Estimated by a model fitted to DFT

At the ML-estimated HSE06 level, a C_Si substitution beside a Be_Si substitution in low quartz (SiO2) (remark: shallow levels aren't counted) shows a 0/-1 level, VBM-referenced of 2.31 eV.